Machine-learning estimates, not calculations

ZrO2 (P21/c), S interstitial with charge 0, monoclinic by ML-r2SCAN => migration barrier 1.8 eV
Hf0.5Zr0.5O2 in hafnia's polar orthorhombic form, with Hf and Zr in alternate (001) planes, Al in interstitial configuration [+1] by ML-estimated r2SCAN => migration barrier 2.02 eV
InP (F-43m), mobile interstitial Mn with charge +1, zinc-blende by ML-predicted HSE06 => activation energy for migration 0.68 eV
GaAs (F-43m), Fe on interstitial sites in the 0 charge state, zinc-blende by ML-estimated HSE06 => energy barrier for diffusion (excluding formation) 0.53 eV